Q: What does ML-r²SCAN on a learned potential's paths give for vacancy-mediated Si self-diffusion in barium palladium silicide (Ba$_{4}$Pd$_{2}$Si$_{21}$) (space group #40) (path: the easiest)?
A: The barrier height for migration is 0.6 eV.

Task: estimate the ML-r²SCAN on a learned potential's paths result for $\mathrm{Ca_{i}}$ migration in Ca$_{3}$GeO (space group #74) (ion charge: 2, path: the easiest).
Answer: barrier height for migration 0.2 eV

Task: estimate the ML-r²SCAN on a learned potential's paths result for Te migration by the vacancy mechanism in Nb3Pd2Te (space group I4/mmm) (path: the easiest).
Answer: barrier height for migration 1.6 eV

Q: What does ML-r²SCAN on a learned potential's paths give for vacancy-mediated O self-diffusion in lutetium tantalum oxide (LuTaO$_{4}$) (space group #13) (ion charge: -2, path: the easiest)?
A: The barrier height for migration is 0.9 eV.

Task: estimate the ML-r²SCAN+rVV10 on a learned potential's paths result for $\mathrm{Na_{i}}$ migration in sodium manganese antimonide (NaMnSb) (space group #129) (ion charge: 3, path: the easiest).
Answer: barrier height for migration 0.3 eV

Q: What does ML-HSE06 on a learned potential's paths give for $\mathrm{Ba_{i}}$ migration in barium calcium protactinium oxide (Ba$_{3}$CaPa$_{2}$O$_{9}$) (space group #194) (ion charge: 2, path: the easiest)?
A: The barrier height for migration is 0.6 eV.

Task: estimate the ML-r²SCAN on a learned potential's paths result for vacancy-mediated O self-diffusion in barium copper oxide (Ba$_{2}$CuO$_{3}$) (space group #71) (ion charge: -2, path: the easiest).
Answer: barrier height for migration 1.1 eV

Q: What does ML-HSE06 on a learned potential's paths give for vacancy-mediated N self-diffusion in Hf$_{7}$Ge(CN$_{2}$)$_{16}$ (space group #5) (ion charge: -3, path: the easiest)?
A: The barrier height for migration is 1.2 eV.

Task: estimate the ML-HSE06 on a learned potential's paths result for $\mathrm{Ba_{i}}$ migration in barium hafnium tin oxide (Ba$_{2}$HfSnO$_{6}$) (space group #225) (ion charge: 2, path: the easiest).
Answer: barrier height for migration 0.7 eV

Q: What does ML-r²SCAN on a learned potential's paths give for vacancy-mediated Sc self-diffusion in scandium carbide (Sc$_{2}$C) (space group #227) (path: the easiest)?
A: The barrier height for migration is 1.7 eV.

Q: What does ML-HSE06 on a learned potential's paths give for $\mathrm{Se_{i}}$ migration in ordered W$_{0.5}$Mo$_{0.5}$Se$_{2}$ (space group #187) (path: the easiest)?
A: The barrier height for migration is 0.4 eV.

Q: What does ML-r²SCAN+U on a learned potential's paths give for Ca migration by the vacancy mechanism in Sr2CaZr6Ti3O20 (space group P4/nmm) (charge: 2, path: the easiest)?
A: The barrier height for migration is 3.1 eV.

Task: estimate the ML-r²SCAN on a learned potential's paths result for vacancy-mediated In self-diffusion in La-Pt-In compound La$_{5}$PtIn$_{2}$ (space group #55) (path: the easiest).
Answer: barrier height for migration 1.3 eV

Task: estimate the ML-HSE06 on a learned potential's paths result for vacancy-mediated Ni self-diffusion in nickel sulfide (NiS) (space group #225) (ion charge: 2, path: the easiest).
Answer: barrier height for migration 1.2 eV

Task: estimate the ML-r²SCAN on a learned potential's paths result for vacancy-mediated Cd self-diffusion in ordered CdTe$_{0.875}$S$_{0.125}$ (space group #216) (ion charge: 2, path: the easiest).
Answer: barrier height for migration 0.9 eV

Task: estimate the ML-HSE06 on a learned potential's paths result for vacancy-mediated Rb self-diffusion in RbBe$_{2}$(BO$_{3}$)F$_{2}$ (space group #5) (ion charge: 1, path: the easiest).
Answer: barrier height for migration 0.8 eV

Task: estimate the ML-r²SCAN on a learned potential's paths result for C migration by the vacancy mechanism in Ti2Ta2C3 (space group C2/m) (path: the easiest).
Answer: barrier height for migration 4.2 eV

Task: estimate the ML-HSE06 on a learned potential's paths result for vacancy-mediated O self-diffusion in Nd$_{4}$AlB$_{2}$OsO$_{13}$ (space group #2) (ion charge: -2, path: the easiest).
Answer: barrier height for migration 0.9 eV

Task: estimate the ML-HSE06 on a learned potential's paths result for vacancy-mediated O self-diffusion in manganese lanthanum oxide (Mn$_{2}$La$_{2}$O$_{7}$) (space group #227) (ion charge: -2, path: the easiest).
Answer: barrier height for migration 0.8 eV

Task: estimate the ML-HSE06 on a learned potential's paths result for vacancy-mediated O self-diffusion in yttrium niobium oxide (YNbO$_{4}$) (space group #13) (ion charge: -2, path: the easiest).
Answer: barrier height for migration 0.8 eV

Q: What does ML-r²SCAN+U on a learned potential's paths give for vacancy-mediated Co self-diffusion in cobalt manganese oxide (Co$_{2}$MnO$_{4}$) (space group #62) (ion charge: 2, path: the easiest)?
A: The barrier height for migration is 1.4 eV.

Task: estimate the ML-r²SCAN on a learned potential's paths result for vacancy-mediated La self-diffusion in La-Zn-Sn compound La$_{3}$Zn$_{2}$Sn (space group #65) (path: the easiest).
Answer: barrier height for migration 0.6 eV

Task: estimate the ML-r²SCAN on a learned potential's paths result for vacancy-mediated Zn self-diffusion in CsTlZnB$_{2}$O$_{5}$ (space group #1) (ion charge: 1, path: the easiest).
Answer: barrier height for migration 1.1 eV

Task: estimate the ML-HSE06 on a learned potential's paths result for Ba migration by the interstitial mechanism in BeBa3Te4 (space group P-43m) (charge: 2, path: the easiest).
Answer: barrier height for migration 0.5 eV